Neural-network predictions for possibly hypothetical materials (not simulated directly)

Crystal; Space group; System; Functional; Remark; Transition level above valence band (+1/0) [eV]
Sr6SeS5; C2/m, no. 12; Cl substitutional on S (Cl_S); ML-HSE06; further charges may be stable; 3.35
CaTiTeO6; P312, no. 149; Cr substitutional on Ti (Cr_Ti); ML-DD-RSH-CAM; further charges may be stable; 1.18
Ra5Nb2O10; Cmc21; Cl on O's site; ML-r2SCAN with HSE06 band edges; further charges may be stable; 3.41
DyPS4; I41/acd; Ni on Dy's site; ML-r2SCAN with HSE06 band edges; "further charges may be stable; 4f levels left out"; 0.55
Sb2Te3; R-3m; I on Te's site; ML-HSE06; further charges may be stable; 0.43
InGaP2; P-4m2; P on Ga's site; ML-HSE06; further charges may be stable; 1.05
YScSe3; C2/m; Mn on Sc's site; ML-HSE06; further charges may be stable; 0.01
alpha-Mg3N2; -; H in an interstitial position (H_i); ML-r2SCAN with HSE06 band edges; further charges may be stable; 2.59
ZnSiP2; I-42d; Si on P's site; ML-r2SCAN with HSE06 band edges; further charges may be stable; 0.22
K4AgSbSe7; Pnn2, no. 34; interstitial Se (Se_i); ML-HSE06; further charges may be stable; 0.34
Rb14Ca4Cr9Cl40; Pbcm, no. 57; interstitial Cl (Cl_i); ML-DD-RSH-CAM; further charges may be stable; 1.40
MgCd7Se8; F-43m, no. 216; Cd on the Se site (Cd_Se); ML-DD-RSH-CAM; further charges may be stable; 2.05
As2SeO2; P21/c, no. 14; Ge substitutional on As (Ge_As); ML-r2SCAN+rVV10 with HSE06 band edges; further charges may be stable; 0.49
GaF3; Cmcm, no. 63; interstitial Ga (Ga_i); ML-r2SCAN with HSE06 band edges; further charges may be stable; 7.18
MgZnO2; P3m1, no. 156; H in an interstitial position (H_i); ML-HSE06; further charges may be stable; 3.43
BaBi2O4; P21/c; Br on O's site; ML-r2SCAN with HSE06 band edges; further charges may be stable; 2.81
C17H15ClN2O5; P-1; interstitial O; ML-HSE06; further charges may be stable; 0.44
Mg2CdZnSe4; I-42m, no. 121; Al substitutional on Zn (Al_Zn); ML-r2SCAN+rVV10 with HSE06 band edges; further charges may be stable; 2.69
SrCa5Sb4; C2/m, no. 12; Sb on the Sr site (Sb_Sr); ML-HSE06; further charges may be stable; 0.23
Mg3BiAs2P; Pnma, no. 62; interstitial P (P_i); ML-r2SCAN+rVV10 with HSE06 band edges; further charges may be stable; 0.53
Ba2ZnN2; I4/mmm; N vacancy; ML-HSE06; further charges may be stable; 1.31
La2Mg2Te5; P42/nmc, no. 137; Pd substitutional on La (Pd_La); ML-HSE06; further charges may be stable; 0.05
MgF2; P42/mnm, no. 136; Te substitutional on F (Te_F); ML-DD-RSH-CAM; further charges may be stable; 6.07
LiMgGeOsO6; Pnn2, no. 34; interstitial O (O_i); ML-HSE06; further charges may be stable; 0.75